Within ML-DFT (r2SCAN), ZnHgGeS₄ (I4̄, No. 82) is found to have a cohesive energy with spin-orbit coupling of 3.01 eV/atom.
HfTiCuTe₃ (Cmcm, No. 63) was studied in ML-r²SCAN+rVV10, where its cohesive energy with spin-orbit coupling equals 4.32 eV/atom.
Within ML-DFT (r2SCAN), Pt₆Sn₃In₂Y₃Li₄ (Cmmm, No. 65) is found to have a cohesive energy with spin-orbit coupling of 4.42 eV/atom.
PdNiMn₂N (P4/mmm, No. 123) was studied in ML-DFT (r2SCAN), where its cohesive energy with spin-orbit coupling equals 4.44 eV/atom.